These calculated values have been blurred a little, so none is exact.

For a (10-15) grain boundary in Ru with C in hole 1 and C in hole 3, the approximate r²SCAN (Ansatz, on a learned potential's structure, mesh ang: 32) segregation energy normalised per defect is about -1.4 eV.
Turning to a Σ27(115) grain boundary in Co with B for its tight atom, the approximate r²SCAN (VASP, cutoff ev: 450, mesh ang: 32) segregation energy normalised per defect amounts to -1.8 eV.
For reference, the approximate r²SCAN (Ansatz, relaxing) segregation energy normalised per defect for the C-doped Cu Σ9(221) grain boundary (interstitial sites 2 and 3 + open substitutional site) is -0.9 eV.
The short answer is that the approximate DFT-r2SCAN segregation energy normalised per defect for a Σ27(552) CSL boundary in molybdenum with an interstitial C atom in void 1 is about -1.91 eV.
According to approximate DFT-r2SCAN, the segregation energy normalised per defect for the S-doped Ir Σ11(113) grain boundary with one loose-site substitution per 3-fold cell equals about -0.67 eV.
With exchange and correlation described by approximate LDA (VASP, mesh ang: 32), the segregation energy normalised per defect for the N-doped Co Σ19(331) grain boundary (interstitial site 1) is about 0.0 eV.
Next is the Rh Σ7(123) GB with interstitial O at site 2, where approximate HSE06 (Ansatz, on a learned potential's structure, coarse mesh) puts the segregation energy normalised per defect at about -0.5 eV.
For a 2-fold supercell of the Σ5(210) molybdenum grain boundary with oxygen in interstice 1, sulfur in interstice 2 and the host atom at the spacious site removed, the segregation energy normalised per defect at the approximate r²SCAN (Ansatz, on a learned potential's structure, coarse mesh) level of theory is about -2.37 eV.
Applied to a 2-fold supercell of the Σ5(210) molybdenum grain boundary with oxygen in interstice 1, sulfur in interstice 2 and the host atom at the spacious site removed, approximate r²SCAN (Ansatz, on a learned potential's structure, grain ang: 14, mesh ang: 32, relaxed ang: 10) gives the segregation energy normalised per defect as -1.82 eV.
In approximate DFT-r2SCAN, the segregation energy normalised per defect associated with the Si-doped Ir Σ11(113) GB (tight substitutional site) is -0.50 eV.
According to approximate HSE06 (Ansatz, on a learned potential's structure, coarse mesh), the segregation energy normalised per defect for a (11-23) grain boundary in Ru, second form, with its roomy atom taken out and its tight atom taken out equals -1.61 eV.
What does approximate DFT-r2SCAN give for the segregation energy normalised per defect of the Ru grain boundary on (112̄2) with interstitial hole 1 occupied by O? about -0.53 eV.
According to approximate r²SCAN (VASP, on a learned potential's structure, coarse mesh), the segregation energy normalised per defect for a Σ9(221) grain boundary in Cu with C at interstitial site 3 equals about -0.15 eV.
